# Learned estimates of DFT results for materials that may not exist (not first-principles results)

## Zr2Cu contact to Ga2AsSb(110)
ML-r²SCAN with HSE06 band edges results
remark: this method failed a lab check
n-type SBH: 0.05 eV